compound & space group & functional & result \\
\hline
Sr2ZnN2(001) covered by CaGeN2(001) & - & ML-r²SCAN+rVV10 with HSE06 band edges & CBO (CaGeN2 relative to Sr2ZnN2) 1.9 eV \\
ordered LiZn0.4Mg0.6FeO3 & Cm & ML-r2SCAN meta-GGA & magnetization 0.01 T \\
Mg2Ag4Ir & P4/nbm & ML-r2SCAN meta-GGA & reflectance at a wavelength of 550 nm 63 % \\
SrMg30MnO32 & P4/mmm & ML-r²SCAN+U & K/G 1.3 \\